Estimated by a model fitted to DFT

A pair made of P replacing Si and interstitial K in low quartz (silica) was studied in estimated hybrid DFT (HSE06), where its binding energy (positive if they attract) (between neutral defects) equals 3.98 eV.